compound, method, remark, interfacial work of separation [J m⁻²]
CoAl(110) on LiTaO3(10−10) (lithium niobate structure), ML-r2SCAN+rVV10, this method failed a lab check, 1.2
Cu(111) on LaPO4(010) (monazite structure), ML-r2SCAN+rVV10, this method failed a lab check, 0.6
B-ended TiB2(0001) (aluminium diboride type) covered by In(101), ML-r2SCAN+rVV10, this method failed a lab check, 2.4
SiO2(101) (α-cristobalite structure) covered by Al(001), ML-r2SCAN+rVV10, this method failed a lab check, 0.2
TiN(001) (rock salt type) covered by Ni(111), ML-r2SCAN+rVV10, this method failed a lab check, 2.7
Cu3Au(111) on HfN(001) (rock salt structure), ML-r2SCAN+rVV10, this method failed a lab check, 2.7
Zn(0001) on Si-ended W5Si3(110) (W5Si3 structure), ML-r2SCAN+rVV10, this method failed a lab check, 1.6
Ca-ended CaTiO3(010) (orthorhombic perovskite type) covered by K(110), ML-r2SCAN+rVV10, this method failed a lab check, 0.4